# Estimates from a network trained on simulations for real and hypothetical materials

At the ML-r²SCAN+rVV10 level, RbO(001) [Immm] on a SrTiO₃(110) [Pm-3m] substrate, lattice match 2 (remark: this method failed a lab check) shows a work of separation of 0.37 J/m².

At the ML-r²SCAN+rVV10 level, TbZn(100) [Pm-3m] on a TiO₂(112) [I4₁/amd] substrate (remark: this method failed a lab check) shows a work of separation of 2.67 J/m².

According to ML-r²SCAN+rVV10, SrZrO₃(001) [Pnma] on a Dy₂O₂Te(103) [I4/mmm] substrate, lattice match 2 (remark: this method failed a lab check) has a work of separation of 1.58 J/m².

According to ML-r²SCAN+rVV10, MgIn₂S₄(100) [Fd-3m] on an Al₂O₃(100) [C2/m] substrate (remark: this method failed a lab check) has a work of separation of 0.27 J/m².

According to ML-r²SCAN+rVV10, WSi₂(110) [I4/mmm] on a CaO₂(001) [I4/mmm] substrate (remark: this method failed a lab check) has a work of separation of 3.45 J/m².

According to ML-r²SCAN+rVV10, Fm-3m Ag(110) on I4/mmm Bi2O2Se(103) (remark: this method failed a lab check) has a work of separation of 1.04 J/m².

At the ML-r²SCAN+rVV10 level, LiCl(100) [Fm-3m] on a ZnSe(111)B [F-43m] substrate, lattice match 2 (remark: this method failed a lab check) shows a work of separation of 0.38 J/m².

At the ML-r²SCAN+rVV10 level, Zr₅Si₃(10-10) [P6₃/mcm] on a PbBrF(001) [P4/nmm] substrate (remark: this method failed a lab check) shows a work of separation of 1.30 J/m².

At the ML-r²SCAN+rVV10 level, Mn₂Au(001) [I4/mmm] on a SnO₂(101) [P4₂/mnm] substrate (remark: this method failed a lab check) shows a work of separation of 2.99 J/m².

According to ML-r²SCAN+rVV10, BaTe(100) [Fm-3m] on a BeS(100) [F-43m] substrate, lattice match 2 (remark: this method failed a lab check) has a work of separation of 0.62 J/m².

At the ML-r²SCAN+rVV10 level, Te(10-10) [P3₁21] on an AgInS₂(101) [I-42d] substrate (remark: this method failed a lab check) shows a work of separation of 0.37 J/m².

According to ML-r²SCAN+rVV10, AlN(11-20) [P6₃mc] on a Bi₂MgO₆(101) [P4₂/mnm] substrate (remark: this method failed a lab check) has a work of separation of 2.84 J/m².

At the ML-r²SCAN+rVV10 level, Co₃O₄(100) [Fd-3m] on a CuInO₂(11-20) [R-3m] substrate (remark: this method failed a lab check) shows a work of separation of 2.06 J/m².

At the ML-r²SCAN+rVV10 level, Fm-3m Ar(110) on Cmce LaOS(201) (remark: this method failed a lab check) shows a work of separation of 0.17 J/m².

At the ML-r²SCAN+rVV10 level, Al₂O₃(100) [C2/m] on a TlBiS₂(01-12) [R-3m] substrate (remark: this method failed a lab check) shows a work of separation of 0.40 J/m².

At the ML-r²SCAN+rVV10 level, Co(0001) [P6₃/mmc] on a Ru(0001) [P6₃/mmc] substrate, lattice match 2 (remark: this method failed a lab check) shows a work of separation of 5.20 J/m².

At the ML-r²SCAN+rVV10 level, P42/nmc ZrO2(100) on Pm-3m Ta3AlN(110) (remark: this method failed a lab check) shows a work of separation of 2.92 J/m².

According to ML-r²SCAN+rVV10, SrO(100) [Fm-3m] on an InAs(100) [F-43m] substrate (remark: this method failed a lab check) has a work of separation of 0.75 J/m².

According to ML-r²SCAN+rVV10, Sb(0001) [R-3m] on a SiB₃(010) [Imma] substrate (remark: this method failed a lab check) has a work of separation of 1.32 J/m².

According to ML-r²SCAN+rVV10, CdCl₂(0001) [R-3m] on a Rh(111) [Fm-3m] substrate (remark: this method failed a lab check) has a work of separation of 0.62 J/m².

At the ML-r²SCAN+rVV10 level, LiCl(100) [Fm-3m] on a Sb(01-15) [R-3m] substrate (remark: this method failed a lab check) shows a work of separation of 0.26 J/m².

According to ML-r²SCAN+rVV10, ZnWO₄(010) [P2/c] on a SrIn₂O₄(100) [Pnma] substrate (remark: this method failed a lab check) has a work of separation of 1.34 J/m².

At the ML-r²SCAN+rVV10 level, CaPdF₆(01-12) [R-3] on a MoS₂(0001) [R3m] substrate (remark: this method failed a lab check) shows a work of separation of 0.26 J/m².

At the ML-r²SCAN+rVV10 level, VN(100) [Fm-3m] on an Y₂O₃(110) [Ia-3] substrate (remark: this method failed a lab check) shows a work of separation of 1.18 J/m².

At the ML-r²SCAN+rVV10 level, Ba₂ZnSb₂(010) [Ibam] on a LiTaO₃(11-20) [R3c] substrate (remark: this method failed a lab check) shows a work of separation of 0.88 J/m².

At the ML-r²SCAN+rVV10 level, Pt₂Si(100) [I4/mmm] on a Nb₂GaC(0001) [P6₃/mmc] substrate (remark: this method failed a lab check) shows a work of separation of 4.60 J/m².

According to ML-r²SCAN+rVV10, P63/mmc Ti(0001) on Cmcm Ta3N5(001) (remark: this method failed a lab check) has a work of separation of 4.55 J/m².

According to ML-r²SCAN+rVV10, Ba₂NF(10-14) [R-3m] on an YP(100) [Fm-3m] substrate (remark: this method failed a lab check) has a work of separation of 1.05 J/m².

According to ML-r²SCAN+rVV10, Ti₄O₅(100) [I4/m] on a Ta(110) [Im-3m] substrate, lattice match 4 (remark: this method failed a lab check) has a work of separation of 3.11 J/m².

According to ML-r²SCAN+rVV10, Bi₁₂SiO₂₀(110) [I23] on a CdSe(11-20) [P6₃mc] substrate (remark: this method failed a lab check) has a work of separation of 0.49 J/m².

At the ML-r²SCAN+rVV10 level, Pd(100) [Fm-3m] on a KCl(100) [Fm-3m] substrate (remark: this method failed a lab check) shows a work of separation of 0.62 J/m².

According to ML-r²SCAN+rVV10, Cmce P(010) on I41/amd YVO4(110) (remark: this method failed a lab check) has a work of separation of 0.29 J/m².